None of the values below was calculated or measured; each is a machine-learned estimate of what the named method would yield. Some random noise has been added.

Going by estimated DFT-HSE06, the binding energy of the added interstitial for an extra Ag atom between lattice sites trapped by the vacancy-dopant cluster Ga3V in diamond-cubic Ge (Fd-3m, no. 227) (remark: all defects neutral) should be 3.6 eV.
In estimated DFT-r2SCAN, the impurity-modified work of separation associated with the In(101)/NiSi(011) (MnP structure) boundary decorated with Al at a coverage of 3/4 ML (remark: not checked against measurements) is 1.1 J/m^2.
For interstitial Fe at the boundary between SiGe(100) and a film of HfSi2 (remark: an idealized interface), estimated DFT-r2SCAN gives the interfacial segregation energy (energy at the preferred interface site, taking the semiconductor interior as zero) as -2.7 eV.
[estimated DFT-r2SCAN] The best-site segregation energy for the N-on-Ge substitution at the Ta2C/Ge(111) interface (remark: an idealized interface) is -3.1 eV.
Based on estimated DFT-r2SCAN, the segregation energy (minimum dopant energy over interface sites minus its energy within the semiconductor) for substitutional Sb where Pt meets SiGe(100) (remark: an idealized interface) is estimated at -0.97 eV.
For the (Sn_{Ti} + F_{i}) complex in anatase TiO2, the binding energy (positive if they attract) (between neutral defects) at the estimated DFT-HSE06 level of theory is about 0.83 eV.
For the segregation energy (final minus initial energy as the dopant leaves the semiconductor interior for the best interface site) of the Mo interstitial at the interface that Ge(110) forms with YIn (remark: an idealized interface), estimated DFT-r2SCAN yields about -2.7 eV.
The table lists the estimated DFT-HSE06 Eb (neutral pair from neutral constituents, isolated defects minus complex) for the (Pt_{Si} + Ru_{i}) complex in elemental silicon-I as 1.90 eV.
Turning to Fe(110) on MoB(112) (α-MoB structure) with 5.2 atoms of Cl per square nanometre between them (remark: this method has passed no lab check, and failed one on pairs that react), the estimated r2SCAN+rVV10 relaxed interfacial work of separation amounts to 0.9 J/m^2.
The estimated DFT-r2SCAN result for the relaxed separation work of the interface between Au(111) and RuO2(100) (rutile structure) containing Mn impurities at 1.3e15 cm⁻² (remark: not checked against measurements) is 2.34 J/m^2.
When Al on Si's site next to Ca on Si's site in diamond cubic Si (Fd-3m) is treated with estimated DFT-HSE06, the binding energy (positive if they attract) (between neutral defects) is 1.2 eV.
The estimated DFT-HSE06 number for the association energy (> 0 is attractive) for neutral pair from neutral constituents of S on O's site next to Ti on Mg's site in MgO (Fm-3m) is 0.3 eV.
As for the Cu_i defect sitting between the PdGe film and the Si(111) surface (remark: an idealized interface), the dopant segregation energy with estimated DFT-r2SCAN comes out at about -1.40 eV.
For the Ag(001)/Sr-terminated SrHfO3(010) (orthorhombic perovskite structure) interface after the addition of B at a dose of 1.1e15 cm^-2 (remark: not checked against measurements), the work of separation (relaxed separated slabs minus the joined interface, per unit area, with the impurity on its preferred side) at the estimated DFT-r2SCAN level of theory is about 1.0 J/m^2.
The bulk-to-interface transfer energy (dopant energy at the best interface site minus that in the semiconductor) for the Lu3Si5/Si(111) heterointerface hosting the Zr_i defect (remark: an idealized interface), according to estimated DFT-r2SCAN, is -0.6 eV.
Within estimated DFT-HSE06, the neutral-interstitial binding energy for diamond-cubic Ge (Fd-3m) containing C at an interstitial site attached to a vacant site bordered by three Ga in substitutional positions comes to about 5.5 eV.
